| Formula | Space group | Method | Hole mass [m_e] |
|---|---|---|---|
| O₆UY₂ | P4₂/mnm | ML-r2SCAN | 2.22 |
| PtSSi | Pca2₁ | ML-r2SCAN | 0.49 |